Predictions of a model fitted to DFT for materials that may not exist

formula & symmetry & method & result \\
\hline
SrAcInTiO6 & P4/nmm & ML-r2SCAN meta-GGA & cohesive energy E$_{c}$ 6.07 eV atom⁻¹ \\
NNi & Cmcm, #63 & ML-r2SCAN+rVV10 & cohesive energy E$_{c}$ 4.69 eV atom⁻¹ \\
CrF$_{7}$Mo & C2, #5 & ML-r2SCAN+U & estimated minimum direct band gap 2.05 eV \\
Al$_{3}$Sc$_{2}$ & R$\bar{3}$m, #166 & ML-r2SCAN meta-GGA & imaginary part of the dielectric constant due to interband transitions at 3 eV 15.5 \\